{"compound": "Na2PdFe2O6", "space_group": "C2/m", "method": "ML-DFT (r2SCAN)", "predicted bandgap [eV]": 1.29}
{"compound": "PdScY4", "space_group": "F-43m", "method": "ML-DFT (r2SCAN)", "predicted bandgap [eV]": 0.00}
{"compound": "EuCeAs2O8", "space_group": "I-4m2", "method": "ML-r2SCAN+U", "predicted bandgap [eV]": 0.00}
{"compound": "Bi3As2SbO12", "space_group": "P2/c", "method": "ML-r2SCAN+rVV10", "predicted bandgap [eV]": 3.07}
{"compound": "TlPr3N", "space_group": "Pm-3m", "method": "ML-DFT (r2SCAN)", "remark": "4f levels left out", "predicted bandgap [eV]": 0.00}
{"compound": "Zn12Ag6Pd8IrRhLi4", "space_group": "F-43m", "method": "ML-rev-vdW-DF2", "predicted bandgap [eV]": 0.00}
{"compound": "CaAu4Al3", "space_group": "P4/mmm", "method": "ML-DFT (r2SCAN)", "predicted bandgap [eV]": 0.00}
{"compound": "HfIn2PdSe4", "space_group": "P2/m", "method": "ML-r2SCAN+rVV10", "predicted bandgap [eV]": 0.00}
{"compound": "PrCeSe2F2", "space_group": "C2/c", "method": "ML-DFT (r2SCAN)", "remark": "4f levels left out", "predicted bandgap [eV]": 0.68}
{"compound": "vanadia (V2O5)", "space_group": "I-42d", "method": "ML-r2SCAN+rVV10", "predicted bandgap [eV]": 1.88}
{"compound": "HgY4Se3", "space_group": "R-3m", "method": "ML-r2SCAN+rVV10", "predicted bandgap [eV]": 0.00}
{"compound": "Bi5Cu2In9Yb2", "space_group": "Pm-3m", "method": "ML-DFT (r2SCAN)", "predicted bandgap [eV]": 0.00}